Surrogate-model predictions for real and hypothetical materials (not first-principles results)

Crystal	Symmetry	Functional	Static dielectric constant
Sm<sub>2</sub>BaSe<sub>4</sub>	Pnma	ML-r2SCAN and r2SCAN+rVV10	15.4
HgMgTe<sub>2</sub>	P-4m2	ML-r2SCAN and r2SCAN+rVV10	13.3
Al<sub>4</sub>Ge<sub>3</sub>O<sub>12</sub>	I222	ML-r2SCAN meta-GGA	9.2
Ni<sub>2</sub>BiBP<sub>2</sub>O<sub>10</sub>	P2<sub>1</sub>/m	ML-r2SCAN+U and HSE06	11.1
TlSeO<sub>3</sub>	P2<sub>1</sub>/c	ML-r2SCAN meta-GGA	15.4
Th<sub>2</sub>PdSe<sub>4</sub>	Fdd2	ML-r2SCAN and r2SCAN+rVV10	23.1
Zn2Sn2As3P	C2	ML-r2SCAN and r2SCAN+rVV10	14.9
ReKO<sub>4</sub>	P2<sub>1</sub>/c	ML-PBE0	5.31
GaHg<sub>2</sub>AgS<sub>4</sub>	I-42m	ML-HSE06 hybrid DFT	15.0
Li<sub>16</sub>Sr<sub>8</sub>Si<sub>7</sub>CO<sub>32</sub>	P312	ML-r2SCAN meta-GGA	9.5
BaLa2Ga2O7	I4/mmm	ML-r2SCAN+U and HSE06	28.7
IrLa<sub>2</sub>Rb<sub>2</sub>O<sub>7</sub>	Cc	ML-r2SCAN and HSE06	17.0
MgCa<sub>2</sub>P<sub>2</sub>	Fm-3	ML-r2SCAN meta-GGA	11.8
GeS	Pnma	ML-r2SCAN and r2SCAN+rVV10	17.4
AgAsP2S6	P-1	ML-r2SCAN and r2SCAN+rVV10	13.1
HgZnLa<sub>4</sub>Se<sub>8</sub>	C2	ML-r2SCAN and r2SCAN+rVV10	21.4
LaYTeO6	C2/c	ML-r2SCAN+U and HSE06	14.0
Mn<sub>3</sub>MgCs<sub>4</sub>Cl<sub>12</sub>	P3	ML-r2SCAN+U+rVV10 and HSE06	7.3
V<sub>2</sub>Sc<sub>2</sub>O<sub>7</sub>	Fd-3m	ML-PBEsol+U	186
Zr3GeO8	I-42m	ML-r2SCANh	22.1
UCdNa<sub>4</sub>O<sub>6</sub>	C2/m	ML-r2SCAN meta-GGA	10.8
C<sub>4</sub>S<sub>3</sub>Cl<sub>4</sub>	P-1	ML-r2SCAN+rVV10 and HSE06	4.20
BaMoF6	R-3	ML-r2SCAN+U and HSE06	8.3
Ba<sub>6</sub>HoScB<sub>6</sub>O<sub>18</sub>	R-3	ML-r2SCAN meta-GGA	11.9